These calculated values have been blurred a little, so none is exact.

Based on approximate r²SCAN, the valence band discontinuity ΔE_v (positive if higher in Al0.25Ga0.75N) for the interface of Al0.25Ga0.75N on GaN(0001) is estimated at about -0.3 eV.
In the approximate r²SCAN description of the interface of Si0.75Ge0.25 on Si(110) (remark: the alloy is an ordered stand-in), the valence band discontinuity ΔE_v (positive if higher in Si0.75Ge0.25) is about 0.23 eV.
Using approximate r²SCAN, we find that the valence band discontinuity ΔE_v (positive if higher in Si0.5Ge0.5) for the heterojunction formed by Si0.5Ge0.5 on (111)-oriented Si (remark: the alloy is an ordered stand-in) is 0.30 eV.
The valence band discontinuity ΔE_v (positive if higher in In0.25Ga0.75N) that approximate HSE06 assigns to the interface of In0.25Ga0.75N on GaN(0001) is about 0.2 eV.
Approximate HSE06 | the Ge/Si(111) heterojunction | valence band discontinuity ΔE_v (positive if higher in Ge) | 0.8 eV
We report the approximate HSE06 valence band discontinuity ΔE_v (positive if higher in AlAs) for the AlAs-on-GaAs(001) heterointerface as -0.46 eV.
Turning to the AlN-on-GaN(0001) heterointerface, the approximate HSE06 valence band discontinuity ΔE_v (positive if higher in AlN) amounts to about -0.6 eV.
The valence band discontinuity ΔE_v (positive if higher in GaAs) for the heterojunction formed by GaAs on (110)-oriented Ge, according to approximate HSE06, is about -0.58 eV.
Result for the In0.25Ga0.75N-on-GaN(0001) heterointerface, approximate r²SCAN level, valence band discontinuity ΔE_v (positive if higher in In0.25Ga0.75N): about 0.06 eV.
